{"formula": "TlInPoS2", "sg": "I41md", "case": "Cl on S's site, in the growth that favours it most", "xc": "ML-r²SCAN+rVV10 with HSE06 band edges", "remark": "further charges may be stable", "formation energy with Fermi level in mid gap [eV]": 0.40}
{"formula": "melt-quenched amorphous Si–Zr–Al–O–N (26.8 at.% Si, 5.1 at.% Zr, 4.8 at.% Al, 47.4 at.% O and 15.8 at.% N)", "xc": "ML-r²SCAN with HSE06's shift", "remark": "a learned potential made the glass; this method failed a lab check", "estimated Tauc gap [eV]": 4.33}